Q: What does ML-r²SCAN give for Li2W4O13 (P-1)?
A: The hole effective mass m$_{h}$* is 4.6 m_0.

Q: What does ML-r2SCAN+rVV10 give for Rb$_{6}$Sr$_{4}$SnI$_{5}$Br$_{5}$ (P$\bar{3}$m1)?
A: The hole effective mass m$_{h}$* is 1.70 m_0.